Estimated by a model fitted to DFT

ML-HSE06 gives a nearest-neighbor pair of a Ti atom occupying a Hf site and P replacing a Hf atom in monoclinic HfO2 (remark: shallow levels aren't counted) a +1/0 ionization level above the VBM of 3.58 eV.